Estimated by a model fitted to DFT

compound, method, remark, work of separation W_sep [J/m^2]
B2 HoRh(111)/TiSi2-type RuAl2(101) interface, ML-predicted r²SCAN+rVV10, this method failed a lab check: work of separation, 3.47
cubic CuBr(110)/tetragonal AgInS2(110) interface, ML-predicted r²SCAN+rVV10, -, 0.79
Mg(0001) on Sb2O3(100), ML-predicted r²SCAN+rVV10, this method failed a lab check: a work of adhesion's change between two substrates, 0.34
hexagonal Be(10-11)/rutile IrO2(110) interface, ML-predicted r²SCAN+rVV10, -, 3.63
tetragonal TiAl3(001)/tetragonal SnO(001) interface, ML-predicted r²SCAN+rVV10, this method failed a lab check: work of separation, 1.53
cubic HfRu(111)/tetragonal Nb4O5(201) interface, ML-predicted r²SCAN+rVV10, -, 2.98
Pm-3n Mo3Si(111) on Fm-3m HfC(100), ML-predicted r²SCAN+rVV10, -, 3.03
B2 TiTc(110)/hexagonal Ti2GaC(10-10) interface, ML-predicted r²SCAN+rVV10, -, 3.19
cubic Fe4N(100)/cubic SrZrO3(100) interface, ML-predicted r²SCAN+rVV10, this method failed a lab check: work of separation, 2.34
tetragonal CuAlSe2(101)/antifluorite K2S(111) interface, ML-predicted r²SCAN+rVV10, -, 0.37
cubic NbO(100)/cubic PbSe(110) interface, ML-predicted r²SCAN+rVV10, this method failed a lab check: work of separation, 1.73
fcc Cu(100)/antifluorite K2S(111) interface, ML-predicted r²SCAN+rVV10, this method failed a lab check: work of separation, 0.4
A15 Nb3Au(111)/zircon-type GdVO4(100) interface, ML-predicted r²SCAN+rVV10, this method failed a lab check: work of separation, 2.26
rhombohedral NiS(11-20)/rhombohedral Y2C(0001) interface, ML-predicted r²SCAN+rVV10, -, 3.41
cubic ZrMo2(111)/4H SiC(0001)A interface, ML-predicted r²SCAN+rVV10, this method failed a lab check: work of separation, 5.4
Pmc21 ScAlN2(110) [wurtzite (10-10)] on P4/nmm LaOCl(001), ML-predicted r²SCAN+rVV10, -, 0.49
hexagonal Al5C3N(0001)/orthorhombic LaGaO3(110) interface, ML-predicted r²SCAN+rVV10, -, 1.1
tetragonal ZrS(001)/Pu2C3-type Y2C3(100) interface, ML-predicted r²SCAN+rVV10, -, 1.49
MAX-phase Ti2AlN(0001)/bcc K(110) interface, ML-predicted r²SCAN+rVV10, -, 0.98
Pm-3m ScPd3(110) on Immm K2PtS2(011), ML-predicted r²SCAN+rVV10, this method failed a lab check: work of separation, 1.11
body-centered tetragonal In(001)/cubic CaO(100) interface, ML-predicted r²SCAN+rVV10, this method failed a lab check: work of separation, 0.65
tetragonal MoSi2(001)/tetragonal CuAl2(101) interface, ML-predicted r²SCAN+rVV10, -, 2.46
P4/mmm TiAl(001) on I-42m Cu2CdGeSe4(001), ML-predicted r²SCAN+rVV10, this method failed a lab check: work of separation, 3.45
Cu(001) on BiOCl(001), ML-predicted r²SCAN+rVV10, this method failed a lab check: a work of adhesion's change between two substrates, 0.56